Properties predicted by machine learning for materials that may not exist.

We ran ML-r²SCAN with spin–orbit coupling on CdC4N2H4Cl2 in C2/m and found that its valence spin splitting is 0.00 meV.

When Cs14Sr3Zn3CdSn7 in No. 7 is calculated with ML-r²SCAN with spin–orbit coupling, the valence spin splitting is 1.48 meV.